Co4Al2YGe6 in Immm, No. 71 was studied in ML-r²SCAN, where its largest spin moment within a sphere equals 0.50 μB.
Nb2InBiO8 in Cmmm, No. 65 (temp. 300 K) was studied in ML-r²SCAN, where its median speed (heat carriers) equals 2.76 km/s.
NaInCl4O12 in P2_1/c, No. 14 was studied in ML-r²SCAN+rVV10, where its predicted gap slope with log volume equals -1.55 eV.
Within ML-r²SCAN, PtPd2Mg3Y3 in P-62m, No. 189 is found to have a reflectance (dip in reflectance) of 40.0 %.
IrNiSb in Fdd2, No. 43 was studied in ML-r²SCAN, where its highest plasma frequency equals 2.47 eV.
Within ML-r²SCAN+rVV10, C8H4O8Ba2 in P-1 is found to have a distance to the next valence band of 0.016 eV.
Within ML-r²SCAN, Rb2Zn2C8O19 in C2 is found to have a cohesive energy of 5.38 eV/atom.
Within ML-r²SCAN, SnPdLi2 in P-4m2, No. 115 is found to have a mean interband ε2 from 800 to 2500 nm of 18.5.
Within ML-r²SCAN+rVV10 and r²SCAN, HgMn2Sr7Te9 in C2, No. 5 is found to have a total infrared intensity of 2727 km/mol.
Zr7Al3Zn3Ru in P-3m1 was studied in ML-r²SCAN, where its unscreened plasma energy of free electrons equals 2.07 eV.
NaZnP in P4/nmm was studied in ML-r²SCAN, where its hole polaron binding equals 39 meV.
V12C3N in C2/m, No. 12 was studied in ML-r²SCAN, where its volume equals 11.3 Å³/atom.
V8Ti2Mg9O20 in C2/m, No. 12 was studied in ML-r²SCAN+U, where its Curie Weiss temperature equals -693 K.
Mn2SrS4 in Fdd2, No. 43 was studied in ML-r²SCAN, where its bulk over shear modulus equals 2.27.
Within ML-r²SCAN shifted to the HSE06 gap, gallium oxyhydroxide (GaO(OH)) in R3m, No. 160 is found to have a birefringence at 589 nm of 0.027.
Within ML-r²SCAN+rVV10, ordered SnTe0.2S0.8 in I4/mmm, No. 139 is found to have a predicted band gap with spin-orbit coupling of 0.00 eV.
Within ML-r²SCAN, Y6C2Si3S in C2/m, No. 12 is found to have a wavelength (dip in reflectance) of 495 nm.
Within ML-r²SCAN+rVV10, Y(0001) bonded to polar orthorhombic hafnia-type ZrO2(100) is found to have a spacing of 1.33 Å.
Within ML-r²SCAN+rVV10, Ga(010) on HfO2(001) (baddeleyite structure) (remark: this method failed a lab check) is found to have a contact angle of 103 degrees.
Within ML-DD-r²SCANH with spin-orbit coupling, Pb2ZnO2I2 in C2/m is found to have an excess of the least direct gap over the band gap by DD-r2SCANH of 0.157 eV.
Within ML-r²SCAN, Ba2Zn4HgAs3Pt4 in I4, No. 79 is found to have an interband ε2 (1.25 eV) of 17.3.
Within ML-r²SCAN shifted to the HSE06 gap + spin-orbit coupling, CaAm2PdCl16 in P-31c is found to have a birefringence at 589 nm of 0.159.
TiWCr in Imma was studied in ML-r²SCAN, where its daylight through a 10 nm film equals 11.3 %.
Sc4Y2Sr6B12O33 in R-3m, No. 166 was studied in ML-r²SCAN, where its strongest infrared line equals 1213 cm-1.
Within ML-r²SCAN, U2Cu11Te7As12 in Pnnm is found to have a colour CIELAB (L*) of 76.3.
Within ML-r²SCAN+rVV10 and r²SCAN, InPSe2Ca2 in C2, No. 5 is found to have a hole Frohlich coupling of 1.32.
NbGa3(001) deposited on TiSi2(111) (Fddd) was studied in ML-r²SCAN+rVV10, where its shortest distance across equals 2.40 Å.
Ta5ScYN5 in I4/m, No. 87 was studied in ML-r²SCAN, where its universal anisotropy index equals 0.253.
Within ML-r²SCAN with HSE06 band edges, Cl on O's site in CdSnO3 in R3c (in the growth that favours it most) (remark: further charges may be stable) is found to have a formation energy with Fermi level at valence band top (charge 0) of 1.96 eV.
ZnNi2O3 in P-3m1 was studied in ML-r²SCAN+U, where its universal anisotropy index equals 0.139.
Within ML-r²SCAN, AgMg4Ti3 in P4/mmm, No. 123 is found to have an interband ε2 (0.75 eV) of 45.5.
Within ML-r²SCAN + spin-orbit coupling, TlAgSiF6 in P2_1/m, No. 11 is found to have a valence spin splitting of 0.00 meV.